Source of all values: a machine-learned model estimating the named method's output, not calculations or measurements. Some random noise has been added.

Here the dopant segregation energy (positive if the dopant prefers the semiconductor interior to every interface site) for a single As atom replacing Ge located at the Ge(001)/amorphous TiZrO4 boundary (remark: an idealized interface; a learned potential made the glass) is given by estimated r2SCAN as about -0.80 eV.
For one H atom in an interstitial position at the interface of Si(001) with an overlayer of ZrW2 (remark: an idealized interface), the estimated r2SCAN bulk-to-interface transfer energy (dopant energy at the best interface site minus that in the semiconductor) is -1.7 eV.
What does estimated r2SCAN give for the segregation energy (best interface site versus semiconductor bulk, negative values favour pile-up) of a substitutional Al atom located at the Si(110)/NbGe2 boundary (remark: an idealized interface)? -1.8 eV.
The estimated r2SCAN number for the segregation energy of the S_Ge substitutional defect at the NiGa (CsCl type)/Ge(001) interface (remark: an idealized interface) is -2.08 eV.
We report the estimated r2SCAN bulk-to-interface segregation energy for one N atom in an interstitial position at the Si(111) face beneath a layer of PtGe (MnP type) (remark: an idealized interface) as -0.4 eV.
Applied to Se on the Si sublattice at the plane of contact between amorphous Al0.6Hf0.4O1.7 and SiGe(001) (remark: an idealized interface; a learned potential made the glass), estimated r2SCAN gives the interfacial segregation energy as -1.2 eV.
Estimated interfacial segregation energy for a substitutional Sb atom at the interface between YC2 and Ge(111) (remark: an idealized interface) (estimated r2SCAN): -1.48 eV.
Estimated r2SCAN interface segregation energy (lowest-energy interface site minus semiconductor bulk site) for one Mo atom in an interstitial position sitting between the Ca5Ge3 film and the Si(001) surface (remark: an idealized interface): -1.7 eV.
The entry for an interface between Ir (fcc) and SiGe(110) containing interstitial S (remark: an idealized interface) records the estimated r2SCAN energy of segregation (dopant at the optimal interface site minus dopant in the semiconductor) as -2.2 eV.
Here the solute segregation energy (energy with the dopant at its preferred interface site less that with it in the semiconductor) for the C_i defect placed at the ZrSi-on-Si(110) interface (remark: an idealized interface) is given by estimated r2SCAN as -2.2 eV.
The estimated r2SCAN data give the segregation energy per dopant atom for an extra H atom between lattice sites at the NbNi3/Si(111) interface (remark: an idealized interface) as about -1.3 eV.
Going by estimated r2SCAN, the solute segregation energy (energy with the dopant at its preferred interface site less that with it in the semiconductor) for Zr at an interstitial site in the interfacial region of Ca5Si3/Ge(001) (remark: an idealized interface) should be about -2.3 eV.
Applied to Mg on the Si sublattice at the interface of V3Ge on Si(111) (remark: an idealized interface), estimated r2SCAN gives the segregation energy per dopant atom as -2.68 eV.
